Values estimated by a neural network for known or invented materials.

ML-DFT-r2SCAN gives rhombohedral UTaO4 in No. 166 a splitting between the lowest CB and the next like-spin CB of 0.1 eV. ML-r2SCAN+rVV10 predicts that monoclinic TlCoRuCl6 in No. 5 has a splitting between the lowest CB and the next like-spin CB of 0.2 eV. ML-DFT-r2SCAN gives tetragonal GdInCu2O2Se2 in No. 99 a splitting between the lowest CB and the next like-spin CB of 1.3 eV. ML-r2SCAN+U+rVV10 predicts that tetragonal Cs2PbCrBr6 in No. 87 has a splitting between the lowest CB and the next like-spin CB of 1.4 eV. ML-r2SCAN+U predicts that orthorhombic In2HfMoO8 in No. 65 has a splitting between the lowest CB and the next like-spin CB of 0.5 eV. ML-r2SCAN+U predicts that orthorhombic Mg14FeCrS16 in No. 47 has a splitting between the lowest CB and the next like-spin CB of 0.4 eV. ML-r2SCAN+rVV10 predicts that triclinic C10H15Br2CrO in No. 2 has a splitting between the lowest CB and the next like-spin CB of 0.0 eV. ML-r2SCAN+U gives tetragonal MnSnGeO6 in No. 102 a splitting between the lowest CB and the next like-spin CB of 0.2 eV.